# Machine-learning estimates for possibly hypothetical materials (not first-principles results)

At the ML-r²SCAN with HSE06's shift level, La31.4Hf5.9Ba2O60.8 glass (remark: a learned potential made the glass; this method failed a lab check) shows a predicted optical gap E_opt from Tauc extrapolation of 4.99 eV.
At the ML-r²SCAN with HSE06's shift level, GeTeS glass (atomic ratio Ge:Te:S = 22:57:21) (remark: a learned potential made the glass; this method failed a lab check) shows a predicted optical gap E_opt from Tauc extrapolation of 0.76 eV.